Calculated results with some random noise added

Q: What does approximate HSE06 hybrid DFT give for C on O's site next to Sn on Hf's site in monoclinic HfO2 (P21/c)?
A: The trap depth E_c − E_t (2+/2-) is 3.03 eV.